These calculated values have been blurred a little, so none is exact.

If you need the metastable ε(2+/+) − Ev for Sb on Si's site next to interstitial F in diamond cubic Si (Fd-3m), approximate r²SCAN gives 0.9 eV.
The approximate HSE data give the metastable ε(3+/2+) − Ev for C on O's site next to Li on Ga's site in beta-Ga2O3 (C2/m) as about 1.69 eV.
At the approximate r²SCAN level, the metastable ε(−/2−) − Ev for strontium on the lanthanum site paired with a lanthanum monovacancy in A-lanthanum oxide (remark: the host may rearrange around Sr_La–v_La(-2)) is 0.10 eV.
Using approximate HSE, we find that the metastable ε(3+/2+) − Ev for fluorine on the oxygen site paired with an oxygen monovacancy in sinoite (disilicon dinitride oxide) is 1.36 eV.
At the approximate HSE level, the metastable ε(3−/4−) − Ev for germanium on the aluminum site paired with a native nitrogen interstitial in wurtzite aluminum nitride (remark: the host may rearrange around Ge_Al–N_i(-4); Ge_Al–N_i(-4) may not be converged) is about 4.67 eV.
Method: approximate HSE; property: metastable ε(0/−) − Ev; structure: carbon on the nitrogen site paired with carbon on the nitrogen site in beta-silicon nitride; value: 4.36 eV.
The entry for a nitrogen interstitial defect paired with a nitrogen interstitial defect in m-hafnium oxide records the approximate r²SCAN metastable ε(2−/3−) − Ev as about 4.17 eV.
Turning to Sr on Hf's site next to W on Hf's site in HfZrO4 (Pc, an ordered alloy) (remark: some electrons of Sr_Hf–W_Hf(-5) may be the host's own; Sr_Hf–W_Hf(-5) may not be converged), the approximate r²SCAN metastable ε(4−/5−) − Ev amounts to about 4.18 eV.
